NaInP2Se6 (P-31c), In on Se's site
functional: ML-HSE06 hybrid DFT
remark: further charges may be stable
(-/0) acceptor level above the valence band: 1.7 eV

trisilicon tetranitride (Si₃N₄) (P6₃/m), Al substitutional on Si
functional: ML-r2SCAN meta-GGA
remark: further charges may be stable
(-/0) acceptor level above the valence band: 0.7 eV

Mg₃NiO₄ (P4/mmm), O vacancy defect
functional: ML-DD-RSH-CAM
remark: further charges may be stable
(-/0) acceptor level above the valence band: 6.0 eV

K₂S₃Ti (C2/c), S vacancy defect
functional: ML-r²SCAN with HSE06 band edges
remark: further charges may be stable
(-/0) acceptor level above the valence band: 2.4 eV